Approximate values from a learned model (not simulated directly):

We ran ML-r²SCAN+rVV10 with HSE06 band edges on a Mg substitutional on Be in Hg2BeZn2Te5 (I-4m2) (growth conditions giving the lowest defect formation energy) (remark: further charges may be stable) and found that its defect formation energy E^f for a mid-gap Fermi level is 0.00 eV.

We ran ML-r²SCAN+rVV10 with HSE06 band edges on antisite Se on the S sublattice in ordered AgInSe1.5S0.5 (C2) (growth conditions giving the lowest defect formation energy) (remark: further charges may be stable) and found that its defect formation energy E^f for a mid-gap Fermi level is -0.07 eV.